Formula, Symmetry, Method, Result
LaRh₅, P6/mmm, "ML-r²SCAN, quasi-harmonic to first order", mean linear thermal expansion coefficient at 300 K from r2SCAN 9.7 ppm/K
Ca2Ti3O8, P63mc, "ML-HSE06 with spin-orbit coupling where it matters, over all directions", electron effective mass m* 2.69 m_e